# Surrogate-model predictions for materials that may not exist (not simulated directly)

- BaHf0.75Ti0.25O3/Sr0.5Pb0.5HfO3 on SrTiO3(001): an ML model of a dielectric-dependent hybrid + SOC (remark: this method failed a lab check) hole barrier from the first layer into the second -1.07 eV
- cubic RbCl(100)/cubic BeSe(100) stack: ML-r2SCAN+rVV10 (remark: this method failed a lab check) work of separation 0.46 J/m²